Values estimated by a neural network for materials that may not exist.

formula; symmetry; theory; result
film of Zn3P2(101) (P42/nmc) on CoF2(101) (P42/mnm); -; ML-r2SCAN+rVV10; interface dipole barrier -0.49 eV
Er4RuSn2; C2/m, #12; ML-DFT (r2SCAN); daylight transmission at 10 nm thickness 27.2 %
LiAg3Se2; Pn-3m, #224; ML-r2SCAN+rVV10; F_vib including zero-point energy at 1000 K -532 meV per atom
Hf6SbAs3P2; C2/m, #12; ML-DFT (r2SCAN); ε2^inter(1.5 eV) 18.1